Task: estimate the ML-hybrid DFT (HSE06) result for a (011)-oriented surface of orthorhombic BaGeO₃ (space group P2₁2₁2₁) (from the bulk band edges).
Answer: ionisation energy 6.37 eV

Task: estimate the ML-DFT (r2SCAN) result for the (010) surface of Ba4Mg(CN2)4Br2 (space group P21/c) (from the bulk band edges).
Answer: ionisation energy 5.27 eV

Task: estimate the ML-DFT (r2SCAN) result for a (110)-oriented surface of monoclinic AuAsF₆ (space group C2/c) (from the bulk band edges).
Answer: ionisation energy 7.92 eV

Q: What does ML-DFT (r2SCAN) give for a (01-18)-oriented surface of rhombohedral BaGe(SO₄)₂ (space group R-3m) (from the bulk band edges)?
A: The ionisation energy is 6.86 eV.

Task: estimate the ML-hybrid DFT (HSE06) result for the (110) surface of Ca2AsPO7 (space group P21/m) (from the bulk band edges).
Answer: ionisation energy 7.92 eV

Task: estimate the ML-hybrid DFT (HSE06) result for a (100)-oriented surface of monoclinic Tm₅Cr₃Au₂S₁₅ (space group P2) (from the bulk band edges) (remark: 4f levels left out).
Answer: ionisation energy 5.98 eV

Q: What does ML-hybrid DFT (HSE06) give for the (011) surface of La3Hf2O4N3 (space group Imm2) (from the bulk band edges)?
A: The ionisation energy is 4.24 eV.

Q: What does ML-r²SCAN+rVV10 give for the (001) surface of CsTlSiS3 (space group P-1) (from the bulk band edges)?
A: The ionisation energy is 4.81 eV.

Q: What does ML-hybrid DFT (HSE06) give for a (113)-oriented surface of monoclinic BaIr₄S₈ (space group C2/m) (from the bulk band edges)?
A: The ionisation energy is 5.44 eV.

Q: What does ML-DFT (r2SCAN) give for a (111)-oriented surface of orthorhombic KNiO₂ (space group Pbca) (from the bulk band edges)?
A: The ionisation energy is 4.26 eV.

Task: estimate the ML-r²SCAN+U result for a (012)-oriented surface of triclinic Hf₂WO₆ (space group P-1) (from the bulk band edges).
Answer: ionisation energy 5.47 eV

Task: estimate the ML-hybrid DFT (HSE06) result for the (110) surface of HfTi2O6 (space group Pca21) (from the bulk band edges).
Answer: ionisation energy 8.05 eV

Q: What does ML-hybrid DFT (HSE06) give for a (10-1)-oriented surface of monoclinic LaY₃Se₆ (space group P2₁/m) (from the bulk band edges)?
A: The ionisation energy is 5.74 eV.

Q: What does ML-r²SCAN+rVV10 give for a (230)-oriented surface of orthorhombic LiAg₂SbS₄ (space group Pmn2₁) (from the bulk band edges)?
A: The ionisation energy is 5.80 eV.

Task: estimate the ML-DFT (r2SCAN) result for a (01-1)-oriented surface of triclinic Ni₂(C₂O₅)(CO₃) (space group P-1) (from the bulk band edges).
Answer: ionisation energy 7.36 eV

Q: What does ML-DFT (r2SCAN) give for a (102)-oriented surface of orthorhombic SrY₂CuO₅ (space group Pnma) (from the bulk band edges)?
A: The ionisation energy is 4.39 eV.

Task: estimate the ML-r²SCAN+rVV10 result for a (010)-oriented surface of monoclinic Ba₆Sb₃P (space group P2₁/c) (from the bulk band edges).
Answer: ionisation energy 2.79 eV

Q: What does ML-hybrid DFT (HSE06) give for a (001)-oriented surface of triclinic Ho₂Zn(SO₄)₂(MoO₃)₂ (space group P-1) (from the bulk band edges) (remark: 4f levels left out)?
A: The ionisation energy is 7.44 eV.

Task: estimate the ML-hybrid DFT (HSE06) result for a (001)-oriented surface of monoclinic Li₂Ag(SCP)₃ (space group P2₁/c) (from the bulk band edges).
Answer: ionisation energy 6.11 eV

Task: estimate the ML-DFT (r2SCAN) result for the (010) surface of KLaSi(CN2)4 (space group P21212) (from the bulk band edges).
Answer: ionisation energy 6.19 eV

Task: estimate the ML-DFT (r2SCAN) result for a (001)-oriented surface of tetragonal Rb₃LiMg₁₆As₁₂ (space group P-42m) (from the bulk band edges).
Answer: ionisation energy 1.94 eV

Task: estimate the ML-hybrid DFT (HSE06) result for a (331)-oriented surface of cubic Ba₃GeO₅ (space group P-43m) (from the bulk band edges).
Answer: ionisation energy 3.77 eV

Q: What does ML-hybrid DFT (HSE06) give for the (120) surface of K4Mg3BeH12 (space group Pbam) (from the bulk band edges)?
A: The ionisation energy is 4.88 eV.

Task: estimate the ML-hybrid DFT (HSE06) result for a (010)-oriented surface of monoclinic SrV₂TeO₈ (space group C2/m) (from the bulk band edges).
Answer: ionisation energy 7.01 eV

Q: What does ML-DFT (r2SCAN) give for a (103)-oriented surface of tetragonal B₂₂P₃S₄ (space group P-42₁m) (from the bulk band edges)?
A: The ionisation energy is 5.94 eV.

Task: estimate the ML-hybrid DFT (HSE06) result for a (010)-oriented surface of monoclinic Sr₂Si₃O₈ (space group C2/m) (from the bulk band edges).
Answer: ionisation energy 6.44 eV

Q: What does ML-hybrid DFT (HSE06) give for a (100)-oriented surface of orthorhombic K₄SrBi₂ (space group C222₁) (from the bulk band edges)?
A: The ionisation energy is 2.43 eV.

Q: What does ML-hybrid DFT (HSE06) give for a (112)-oriented surface of monoclinic CaSbF₅ (space group P2₁/c) (from the bulk band edges)?
A: The ionisation energy is 7.75 eV.

Task: estimate the ML-hybrid DFT (HSE06) result for the (31-1) surface of Li2Zn4W4SiO16F6 (space group C2/m) (from the bulk band edges).
Answer: ionisation energy 9.00 eV

Q: What does ML-hybrid DFT (HSE06) give for a (010)-oriented surface of monoclinic Ca₃SO₆ (space group P2₁/c) (from the bulk band edges)?
A: The ionisation energy is 7.40 eV.

Task: estimate the ML-DFT (r2SCAN) result for a (100)-oriented surface of monoclinic C₇H₅ClN₂O (space group P2₁/c) (from the bulk band edges).
Answer: ionisation energy 5.62 eV

Q: What does ML-DFT (r2SCAN) give for a (100)-oriented surface of tetragonal KBaTeF (space group P4/nmm) (from the bulk band edges)?
A: The ionisation energy is 3.99 eV.